Surrogate-model predictions for known or invented materials (not first-principles results).

We ran an ML model of a dielectric-dependent hybrid+SOC on the KTaxNb1−xO3 (x = 0.75)/LaGaxSc1−xO3 (x = 0.25) interface on La0.5Bi0.5ScO3(001) (remark: this method failed a lab check) and found that its band offset VBM(KTa0.75Nb0.25O3) − VBM(LaGa0.25Sc0.75O3) is 0.06 eV.
When β-Al0.5In0.25Ga1.25O3/β-Al1.5Ga0.5O3 on β-Ga2O3(001) is calculated with an ML model of a dielectric-dependent hybrid+SOC (remark: this method failed a lab check), the band offset VBM(β-Al0.5In0.25Ga1.25O3) − VBM(β-Al1.5Ga0.5O3) is 0.34 eV.
We ran an ML model of a dielectric-dependent hybrid+SOC on the β-(AlxGa1−x)2O3 (x = 0.625)/β-(AlxIn1−x)2O3 (x = 0.75) interface on β-InGaO3(001) (remark: this method failed a lab check) and found that its band offset VBM(β-Al1.25Ga0.75O3) − VBM(β-Al1.5In0.5O3) is 0.14 eV.
When the LaScxIn1−xO3 (x = 0.5)/BaxPb1−xZrO3 (x = 0.5) interface on SrHfO3(001) is calculated with an ML model of a dielectric-dependent hybrid+SOC (remark: this method failed a lab check), the band offset VBM(LaSc0.5In0.5O3) − VBM(Ba0.5Pb0.5ZrO3) is -0.55 eV.
When the PbHfO3/SrHfxSn1−xO3 (x = 0.25) interface on BiAl0.5Lu0.5O3(001) is calculated with an ML model of a dielectric-dependent hybrid+SOC (remark: this method failed a lab check), the band offset VBM(PbHfO3) − VBM(SrHf0.25Sn0.75O3) is 1.61 eV.
We ran an ML model of a dielectric-dependent hybrid+SOC on the β-(AlxGa1−x)2O3 (x = 0.375)/β-Al0.5In0.25Ga1.25O3 interface on β-Al1.25In0.25Ga0.5O3(010) (remark: this method failed a lab check) and found that its band offset VBM(β-Al0.75Ga1.25O3) − VBM(β-Al0.5In0.25Ga1.25O3) is -0.10 eV.
We ran an ML model of a dielectric-dependent hybrid+SOC on the NaNbO3/CaSnO3 interface on SrTiO3(001) (remark: this method failed a lab check) and found that its band offset VBM(NaNbO3) − VBM(CaSnO3) is 0.64 eV.
When the CaxPb1−xSnO3 (x = 0.5)/BiAlO3 interface on AgNbO3(001) is calculated with an ML model of a dielectric-dependent hybrid+SOC (remark: this method failed a lab check), the band offset VBM(Ca0.5Pb0.5SnO3) − VBM(BiAlO3) is 0.26 eV.